crystal & symmetry & system & method & remark & result \\
\hline
TlNiS & #129 & - & ML-r2SCAN meta-GGA & - & ρ(300 K) 74 uOhm cm \\
BaCa2Y6O12 & P-6 & at 300 K & ML-r2SCAN meta-GGA & - & lattice thermal conductivity without isotope scattering 3.14 W/(m·K) \\
Fm-3m InTe(100) on Fm-3m K2SnCl6(100) & - & - & ML-r²SCAN+rVV10 & this method failed a lab check & interfacial work of separation 0.15 J m⁻² \\
CsBaF3 & Pm-3m & - & ML-r2SCAN meta-GGA & - & hole effective mass 2.44 m0 \\
amorphous Zn$_{0.56}$Ge$_{0.21}$Ga$_{0.14}$In$_{0.09}$O$_x$ & - & - & ML-r²SCAN+rVV10 & a learned potential made the glass & per-atom formation energy -1.71 eV/atom \\
largely disordered CaTc on amorphous Al2O3 with 2 O/nm² between them & - & - & ML-r2SCAN meta-GGA & a learned potential made the glass & unrelaxed W$_{sep}$ 3.19 J m⁻² \\
LiRaSnF7 & P213 & - & ML-r²SCAN+U & - & elastic shear modulus 20.1 GPa \\
wadeite-type Rb$_2$SnSi$_3$O$_9$ & - & - & ML-r²SCAN+rVV10 & - & hole effective mass 3.6 m0 \\
Y$_2$C$_2$Te & #62 & (120)-oriented surface & ML-r2SCAN meta-GGA & - & work function φ 2.98 eV \\
CdZr$_4$O$_3$ & #194 & (0001)-oriented surface & ML-r2SCAN meta-GGA & - & work function φ 4.00 eV \\
amorphous Ba–Sb–Te–Se (42 at.% Ba, 19 at.% Sb, 16 at.% Te and 23 at.% Se) & - & - & ML-r²SCAN with HSE06's shift & a learned potential made the glass; this method failed a lab check & estimated Tauc gap 1.66 eV \\
amorphous Ge6Se66Te28 & - & - & ML-r2SCAN meta-GGA & a learned potential made the glass & low-frequency dielectric constant 15.9 \\
Zn$_6$TeSe$_4$S & #71 & Se self-interstitial (Se$_\text{i}$) & ML-HSE06 hybrid DFT & further charges may be stable & charge-state transition level (+1/0) referenced to the VBM 0.16 eV \\
MgZn2Se3 & Cmc21 & - & ML-HSE06 hybrid DFT & - & estimated bandgap 2.89 eV \\
Al0.125Ga0.875As0.125P0.875/InAs0.4375P0.5625 on InP(001) & - & - & ML-HSE06 + SOC & this method failed a lab check & hole barrier from Al$_{0.125}$Ga$_{0.875}$As$_{0.125}$P$_{0.875}$ into InAs$_{0.4375}$P$_{0.5625}$ 0.08 eV \\
Ag3Bi3TiSe8 & R-3m & - & ML-r2SCAN meta-GGA & - & hole effective mass 0.228 m0 \\